Estimated by a model fitted to DFT

When Ga on In's site next to Re on In's site in zinc-blende InP in F-43m is calculated with surrogate HSE06, the binding energy (attraction positive) for Ga_In(0) + Re_In(+2) → Ga_In–Re_In(+2) is -0.02 eV.

We ran surrogate HSE06 on the Te_C-V_C complex in diamond and found that its binding energy (positive if they attract) (Te_C(0) + v_C(-1) → Te_C–v_C(-1)) is 10.73 eV.

We ran ML-HSE06 on the nearest-neighbour pair of the Se_N substitutional defect and one Ga atom in place of a host Si atom in sinoite (Si2N2O) and found that its binding energy (positive if they attract) (Ga_Si(0) + Se_N(+1) → Ga_Si–Se_N(+1)) is 0.64 eV.

When a missing oxygen atom paired with an extra, interstitial beryllium atom in polar orthorhombic HfO2 is calculated with ML-HSE06, the binding energy (positive if they attract) (v_O(+2) + Be_i(+2) → v_O–Be_i(+4)) is -0.43 eV.

When the P_Si substitutional defect as a nearest neighbour of the Be_Si substitutional defect in 3C-SiC is calculated with estimated HSE06, the binding energy (Fermi level at mid-gap) is 0.86 eV.

We ran ML-HSE06 on one Na atom in an interstitial position adjacent to H at an interstitial site in h-BN in P63/mmc and found that its binding energy (Fermi level at the conduction band's bottom) is 1.08 eV.

We ran ML-predicted HSE06 on Sr on the Ga site beside substitutional Li on the Ga sublattice in β-Ga2O3 in C2/m and found that its association energy for Li_Ga(-1) + Sr_Ga(-1) → Li_Ga–Sr_Ga(-2) is 0.27 eV.

We ran estimated DFT-HSE06 on a pair made of interstitial vanadium and a substitutional indium atom in Ge and found that its pair binding energy (In_Ge⁻¹ + vanadium_i⁺² → (In_Ge-vanadium_i)⁺¹, > 0 is attractive) is 0.81 eV.

When the nearest-neighbour configuration of substitutional Mg on the Zr site and Mo on the Zr sublattice in monoclinic ZrO2 is calculated with ML-HSE06, the energy lowering upon pairing, Mg_Zr(-2) + Mo_Zr(0) → Mg_Zr–Mo_Zr(-2) is 0.13 eV.

When gallium at a silicon site next to palladium at a silicon site in silicon is calculated with surrogate HSE06, the association energy for Ga_Si(-1) + Pd_Si(0) → Ga_Si–Pd_Si(-1) is 0.38 eV.

When a single Nb atom replacing Si as a nearest neighbour of the Cu-on-Si substitution in alpha-quartz SiO2 in P3221 is calculated with ML-HSE06, the binding energy (positive if they attract) (Cu_Si(-2) + Nb_Si(0) → Cu_Si–Nb_Si(-2)) is 2.71 eV.

When the As_Ga-Zn_Ga pair in wurtzite GaN is calculated with ML-estimated HSE06, the fixed-charge binding energy for As_Ga(+2) + Zn_Ga(-1) → As_Ga–Zn_Ga(+1) is 1.05 eV.

When one As atom in place of a host Zn atom immediately neighbouring substitutional Cl on the S site in zinc-blende ZnS is calculated with ML-estimated HSE06, the association energy for As_Zn(+1) + Cl_S(+1) → As_Zn–Cl_S(+2) is -0.23 eV.

When S substituting for As beside S at an As site in zinc-blende BAs is calculated with ML-predicted HSE06, the binding energy at E_F = the valence band's top is -0.43 eV.

When the nearest-neighbour configuration of Te substituting for P and substitutional F on the P site in zinc-blende GaP in F-43m is calculated with surrogate HSE06, the binding energy associated with F_P(-2) + Te_P(+1) → F_P–Te_P(-1) is 1.35 eV.

When Ag at a site normally held by Ge directly beside the Zr_Ge substitutional defect in rutile GeO2 in P42/mnm is calculated with estimated HSE06, the Fermi-level-dependent binding energy at the conduction band's bottom is 0.21 eV.